Estimates, from a fitted model

For each compound: ML-estimated Debye θ [K]; ML-estimated atomic volume [Å³]
Ag4 Ho3 Si4: 340 18.8
BaCdGeO4 (space group P63mc): 300 16.1
La1 Pd2 Sn1: 190 21
cubic Ni6 Si1 W6 (space group Fd-3m): 400 12.8
BaAsO4: 310 16.1
silver monohydride: 230 11.3
Ag2 K1 Se2: 170 25
Cs2Fe2GeBr12: 130 34
Lu2 Ni1 Si8: 450 16.7
Bi4 Dy3 Ir3: 190 23
As6 Pd7 Rh4: 260 14.9
trigonal Ba1 Cu2 S2 Sn1 Te2 (space group P3_221): 220 27
Mg1 Re1 Si1: 370 15.6
Cd1 Cu3 Ru4 S12: 330 16.6
Cr1 Ge1 Mn2: 420 12.7
TaSe1.02S0.98: 210 21